At the ML-r2SCAN+rVV10 with HSE06 band edges level, P63/mmc La(0001) on F-43m TiCoSb(110) (remark: this method failed a lab check) shows a φBn of 0.61 eV.